Estimates for ideal, clean interfaces

## P6₃/mmc Tm(0001) covered by Pnnm Ti₂Se(110)
estimated r2SCAN+rVV10 results
separation work: 2.85 J/m²

## P-3m1 ZrSe₂(0001) covered by Fm-3m Tl₂PtCl₆(111)
estimated r2SCAN+rVV10 results
separation work: 0.27 J/m²

## Imm2 SrSi₆N₈(100) covered by F-43m BeS(100)
estimated r2SCAN+rVV10 results
separation work: 2.76 J/m²

## I4/m Zr₅Te₄(110) covered by Fm-3m HoS(100)
estimated r2SCAN+rVV10 results
separation work: 1.05 J/m²

## P63mc Ru7B3(0001) on Fm-3m VH2(111)
estimated r2SCAN+rVV10 results
separation work: 3.72 J/m²

## Pnma Ir₃Si₄(100) covered by Cmcm ScGe₂(021)
estimated r2SCAN+rVV10 results
separation work: 2.52 J/m²

## Pnnm CrB4(100) on I41md NbAs(001)
estimated r2SCAN+rVV10 results
separation work: 5.3 J/m²

## P6₃mc ZnO(0001)B covered by Cmcm KCuO₂(010)
estimated r2SCAN+rVV10 results
separation work: 1.26 J/m²

## P42/nmc ZrO2(101) on Imma Zn2SnO4(101) [spinel (111)]
estimated r2SCAN+rVV10 results
separation work: 1.19 J/m²

## Pm-3m FeNi₃(111) covered by Fddd TiGe₂(010)
estimated r2SCAN+rVV10 results
separation work: 3.31 J/m²

## Pnma PtSi(011) on I4/mcm Mo2B(101)
estimated r2SCAN+rVV10 results
separation work: 3.61 J/m²

## Pm-3m Ni₃Ge(111) covered by Fm-3m Al(111)
estimated r2SCAN+rVV10 results
separation work: 3.31 J/m²

## Pnma GeS(100) covered by P6/mmm ZrB₂(10-11)
estimated r2SCAN+rVV10 results
remark: this method failed a lab check: work of separation
separation work: 1.71 J/m²

## Fm-3m CoSi₂(111) covered by P4/mmm MnGa(001)
estimated r2SCAN+rVV10 results
separation work: 3.55 J/m²

## Pnma Ni3B(001) on Pm-3n V3Sb(110)
estimated r2SCAN+rVV10 results
separation work: 5.7 J/m²

## Pmmn Cu₃Ge(001) covered by P4/nmm ZrS(001)
estimated r2SCAN+rVV10 results
separation work: 1.17 J/m²

## ZrSiO₄(101)–CuZn(110) interface
estimated r2SCAN+rVV10 results
remark: this method failed a lab check: a work of adhesion's change between two substrates
ideal work of separation (W_sep): 1.19 J/m²

## Pmc2₁ AlGaN₂(110) [wurtzite (10-10)] covered by R-3m Ti₅Al₂C₃(0001)
estimated r2SCAN+rVV10 results
remark: this method failed a lab check: work of separation
separation work: 3.86 J/m²

## Fm-3m Co(111) covered by R-3m PtTe(0001)
estimated r2SCAN+rVV10 results
separation work: 1.96 J/m²

## Fm-3m Ir(111) covered by P6₃/mcm Nb₅N₆(0001)
estimated r2SCAN+rVV10 results
separation work: 2.89 J/m²

## P4/mmm SrNb₄O₆(001) covered by R32 Ni₃Se₂(10-11)
estimated r2SCAN+rVV10 results
separation work: 1.35 J/m²

## P6₃/mmc AuSn(10-11) covered by Fm-3m Cu(111)
estimated r2SCAN+rVV10 results
separation work: 2.31 J/m²

## R-3m Sr₃V₂O₈(0001) covered by R-3c Ga₂O₃(01-12)
estimated r2SCAN+rVV10 results
separation work: 1.15 J/m²

## Pm-3m TbHg(100) on I4/mcm Ta2Ni(110)
estimated r2SCAN+rVV10 results
separation work: 3.73 J/m²

## I4/mcm Ir3Si(101) on Pnnm InS(010)
estimated r2SCAN+rVV10 results
remark: this method failed a lab check: work of separation
separation work: 2.24 J/m²

## R3c BiFeO₃(11-20) covered by Im-3m Mo(110)
estimated r2SCAN+rVV10 results
remark: this method failed a lab check: work of separation
separation work: 3.17 J/m²

## R-3m YOF(0001) covered by Pnma PbCl₂(001)
estimated r2SCAN+rVV10 results
separation work: 0.29 J/m²

## I4/mcm Fe2B(101) on P-3m1 SnS2(0001)
estimated r2SCAN+rVV10 results
remark: this method failed a lab check: work of separation
separation work: 1.65 J/m²

## Pnma Li3PO4(100) on I41/amd ZrSiO4(110)
estimated r2SCAN+rVV10 results
separation work: 0.5 J/m²

## Ibam SiS₂(010) covered by Pm-3m VIr₃(100)
estimated r2SCAN+rVV10 results
remark: this method failed a lab check: work of separation
separation work: 2.77 J/m²

## I222 Ag₂BaSnSe₄(001) covered by Fm-3m Ag(100)
estimated r2SCAN+rVV10 results
remark: this method failed a lab check: work of separation
separation work: 0.79 J/m²

## Fm-3m PbSe(100) covered by P6₃/mmc Ru(0001)
estimated r2SCAN+rVV10 results
remark: this method failed a lab check: work of separation
separation work: 1.96 J/m²